Estimates, from a fitted model

Columns: ML-estimated elastic constant C13 [GPa]; ML-estimated total thermal conductivity [W/(m K)]; ML-estimated volume per atom [Å³/atom]; ML-estimated highest phonon frequency [cm⁻¹]
Ca-Sn compound CaSn<sub>2</sub>: 25 11.4 29 190
As<sub>6</sub>InNa<sub>3</sub>Si<sub>3</sub>: 22 1.94 24 450
CaZn(CO3)2: 67 3.11 10.6 1400
Cs3Al3Ag2Se7: 13 0.467 31 400
F<sub>2</sub>: 2.7 2.33 15.2 1100
GeO: 11 6.4 15.0 570
Sr-Ce-Mg compound Sr<sub>0.25</sub>Ce<sub>0.75</sub>Mg<sub>2</sub>: 22 15.7 29 250
Mg<sub>0.95</sub>Mn<sub>0.05</sub>H<sub>2</sub>O<sub>2</sub>: 9 12.1 8.2 4000
gold oxide Au<sub>12</sub>O: 140 61 16.8 230
Ge0.4Sn0.6O2: 160 38.9 10.9 840
ZnH2 [P42/mnm]: 24 5.3 10.7 1800
Te<sub>0.95</sub>S<sub>0.05</sub>: 24 1.32 33 200
ClMnO<sub>3</sub>: 12 3.54 16.0 980
tetragonal lead zirconium titanium oxide PbZr<sub>0.09</sub>Ti<sub>0.91</sub>O<sub>3</sub> [P4mm]: 71 2.14 13.0 770
rubidium lithium selenide RbLiSe: 16 1.58 27 350
titanium iron oxide Ti<sub>0.67</sub>Fe<sub>0.33</sub>O<sub>2</sub>: 130 4.02 10.8 770
Ru-Os compound Ru<sub>0.1</sub>Os<sub>0.9</sub>: 220 90 14.0 230
Ge<sub>3</sub>Mn<sub>6</sub>N<sub>8</sub>: 90 11.0 11.7 740
Fe<sub>0.04</sub>Mg<sub>0.96</sub>SiO<sub>3</sub>: 79 7.2 10.1 990
HoFeCo: 75 11.7 16.1 250